Surrogate-model predictions

Formula, Space group, Case, Functional, Result
quartz-type GeO2, -, nearest-neighbor pair of a Be atom at an interstitial site and substitutional N on the O sublattice, ML-HSE06, binding energy with the Fermi level at mid-gap 2.3 eV
zinc-blende GaP, -, interstitial O atom and Zn on the Ga sublattice side by side, ML-predicted HSE06, pair binding energy for a Fermi level at the valence band's top 0.03 eV
3C-SiC, -, substitutional Pt on the C site as a nearest neighbour of a single O interstitial, ML-HSE06, complex binding energy for total charge +1 0.99 eV
cubic Y2O3, -, C on O's site next to interstitial Cu, estimated HSE06, pair binding energy (C_O(-2) + Cu_i(-1) → C_O–Cu_i(-3)) 0.48 eV
zinc-blende BN, -, 1NN complex of substitutional C on the B site with the Li_i defect, estimated HSE06, fixed-charge binding energy for C_B(-1) + Li_i(+1) → C_B–Li_i(0) 2.52 eV
2H-WS2, P63/mmc, Se_S-C_i pair, estimated HSE06, E_B (neutral) 0.16 eV
monoclinic ZrO2, -, Nb on Zr's site next to interstitial Li, ML-HSE06, binding energy (positive if they attract) (Fermi level at mid-gap) -0.05 eV
hexagonal La2O3, -, first-neighbour pair formed by Te substituting for O and C occupying one La site, estimated HSE06, energy released by the reaction C_La(+1) + Te_O(+2) → C_La–Te_O(+3) 2.2 eV
wurtzite AlN, -, complex of As on the N site and Li in place of one Al atom, ML-HSE06, pair binding energy (As_N(0) + Li_Al(-1) → As_N–Li_Al(-1)) 1.8 eV
wurtzite ZnO, -, Mo on the Zn sublattice with Zn substituting for O as its nearest neighbour, ML-predicted HSE06, binding energy (positive if they attract) (Mo_Zn(+1) + Zn_O(0) + e⁻ → Mo_Zn–Zn_O(0)) 1.64 eV
α-quartz SiO2, -, complex of substitutional Ge on the Si sublattice and interstitial Cu, ML-estimated HSE06, energy released by the reaction Ge_Si(0) + Cu_i(+2) → Ge_Si–Cu_i(+2) 0.04 eV
α-Al2O3, -, nearest-neighbour pair of the Cu-on-Al substitution and a single Si atom replacing Al, surrogate HSE06, binding energy (positive if they attract) (Fermi level at the valence band's top) -0.33 eV
m-HfO2, -, single Ni atom replacing Hf as a nearest neighbour of the W-on-Hf substitution, surrogate HSE06, charge-neutral pair binding energy 4.18 eV
cubic Sc2O3, Ia-3, complex of the Cl interstitial and the Li_i defect at nearest-neighbour separation, estimated HSE06, energy gain upon Cl_i(-1) + Li_i(+1) → Cl_i–Li_i(0) 0.67 eV
rhombohedral LaAlO3, -, P at an O site paired with a vacant O site, ML-HSE06, binding energy of the +5 complex 0.03 eV
diamond cubic Si, Fd-3m, "interstitial Na next to interstitial vanadium (V, which isn't a vacancy)", surrogate HSE06, E_b for (Naᵢ-vanadiumᵢ)•• formed from Naᵢ• + vanadiumᵢ• (isolated defects minus complex) -0.06 eV